Task: estimate the ML-r2SCAN result for AlInBeSiS6 [P31, #144].
Answer: hole DOS effective mass 5 mₑ

Q: What does ML-r2SCAN give for NiYCa2 [P4mm, #99]?
A: The ρλ is 21 ×10⁻¹⁶ Ω m².

Task: estimate the ML-r2SCAN with spin–orbit coupling result for BiAlOS2 [Pnma, #62].
Answer: SOC-induced valence-band spin splitting 0.0 meV

Q: What does ML-r2SCAN+rVV10 give for Rb2NpO2Cl4 [C2/m]?
A: The estimated electronic band gap E_g with SOC included is 1.4 eV.